Crystal  Symmetry  Case  Method  Result
MgP (magnesium phosphide)  P6$_{3}$/mmc, hexagonal  (10$\bar{1}$0) surface plane  an ML model of the study of adsorption in HSE06 (starting from r2SCAN+rVV10's structures)  H adsorption energy (HSE06) -0.13 eV
Mg$_{2}$Ir$_{2}$P (magnesium iridium phosphide)  P4/mbm, tetragonal  (0 0 1) surface plane  an ML model of the study of adsorption in HSE06 (starting from r2SCAN's structures)  H adsorption energy (HSE06) -0.59 eV
intermetallic La$_{6}$MgAg (1 1 0) surface  I4/mmm, tetragonal  -  an ML model of the study of adsorption in HSE06+D4 (starting from r2SCAN's structures)  energy of adsorption of chlorine from D4-corrected HSE06 -3.14 eV
Na2PbCaO4  P2/m  (111) surface  an ML model of the study of adsorption in HSE06 (starting from r2SCAN's structures)  ΔE$_{ads}$(CO) at the HSE06 level -0.72 eV
PdO$_{2}$ (palladium oxide)  P4$_{2}$/mnm, tetragonal  (1 0 0) surface plane  ML-RPBE  ΔE_H (RPBE) -1.65 eV
ordered Sn$_{0.25}$Ge$_{0.75}$O$_{2}$ (20$\bar{2}$1) surface  P3$_{2}$21, trigonal  -  an ML model of the study of adsorption in HSE06+D4 (starting from r2SCAN's structures)  ΔE$_{ads}$(NH$_{3}$) at the HSE06-D4 level -1.81 eV
AcYLu3P3  Pm-3m  (100) surface  ML-RPBE  CO adsorption energy using the revised PBE functional of Hammer, Hansen and Nørskov -2.48 eV
intermetallic LaMg$_{3}$Zn$_{2}$ (0 0 1) surface  C2/m, monoclinic  -  ML-r2SCAN  NH$_{3}$ adsorption energy using the regularized-restored SCAN (r²SCAN) functional -0.84 eV
TiP$_{2}$ (titanium phosphide)  P6$_{2}$22, hexagonal  (22$\bar{4}$3) surface plane  an ML model of the study of adsorption in HSE06+D4 (starting from r2SCAN's structures)  energy of adsorption of hydrogen from D4-corrected HSE06 -0.30 eV
ZrNiAs (zirconium nickel arsenide)  Pnma, orthorhombic  (1 0 1) surface plane  an ML model of the study of adsorption in HSE06+D4 (starting from r2SCAN's structures)  energy of adsorption of oxygen from D4-corrected HSE06 -2.30 eV
K6 Ni1 O8 Si1 Ti1 (11$\bar{2}$0) surface  R$\bar{3}$, rhombohedral  -  an ML model of the study of adsorption in HSE06 (starting from r2SCAN's structures)  ΔE$_{ads}$(OH) at the HSE06 level 0.52 eV
ZrTa2Mn  Immm  (010) surface  an ML model of the study of adsorption in HSE06 (starting from r2SCAN's structures)  H adsorption energy (HSE06) -1.24 eV
BaGa$_{2}$Sb$_{2}$ (barium gallium antimonide)  P2$_{1}$/c, monoclinic  (1 2 1) surface plane  ML-r2SCAN  hydrogen adsorption energy calculated with the r²SCAN functional 0.08 eV
Cd1 S1 Se1 (1 1 0) surface  P2$_{1}$3, cubic  -  an ML model of the study of adsorption in HSE06 (starting from r2SCAN's structures)  H adsorption energy (HSE06) 0.35 eV
Ga3 Mg1 Ni4 Y2 Zn5 (0 0 1) surface  P$\bar{4}$m2, tetragonal  -  an ML model of the study of adsorption in HSE06 (starting from r2SCAN's structures)  ΔE$_{ads}$(H$_{2}$O) at the HSE06 level -0.72 eV
intermetallic U$_{5}$ZrTa$_{5}$ (0 1 0) surface  C2/m, monoclinic  -  ML-r2SCAN  hydrogen adsorption energy calculated with the r²SCAN functional -0.99 eV
CuGeAl  C2/m  (100) surface  an ML model of the study of adsorption in HSE06 (starting from r2SCAN+rVV10's structures)  Cl adsorption energy (HSE06) -0.90 eV
intermetallic SrPtIn (1 2 1) surface  Pnma, orthorhombic  -  an ML model of the study of adsorption in HSE06 (starting from r2SCAN's structures)  ΔE$_{ads}$(OH) at the HSE06 level -0.99 eV
Pb4AsO5  R-3m  (10-110) surface  an ML model of the study of adsorption in HSE06 (starting from r2SCAN+rVV10's structures)  S adsorption energy (HSE06) 0.28 eV
intermetallic Ti$_{5}$Mn$_{4}$Pd (1 0 2) surface  P4/mmm, tetragonal  -  ML-RPBE  ΔE_H (RPBE) -0.84 eV
CaRhGe3  I4mm  (100) surface  an ML model of the study of adsorption in HSE06 (starting from r2SCAN's structures)  ΔE$_{ads}$(OH) at the HSE06 level -0.97 eV
intermetallic ZrAl$_{2}$ (1 0 1) surface  I4$_{1}$/amd, tetragonal  -  ML-RPBE  OH adsorption energy using the revised PBE functional of Hammer, Hansen and Nørskov -1.35 eV
F1 N1 Y2 (0001) surface  R$\bar{3}$m, rhombohedral  -  an ML model of the study of adsorption in HSE06+D4 (starting from r2SCAN's structures)  ΔE$_{ads}$(CO) at the HSE06-D4 level -2.02 eV
intermetallic YSrAu (1 3 0) surface  Cmcm, orthorhombic  -  an ML model of the study of adsorption in HSE06+D4 (starting from r2SCAN's structures)  ΔE$_{ads}$(CH$_{3}$) at the HSE06-D4 level -0.07 eV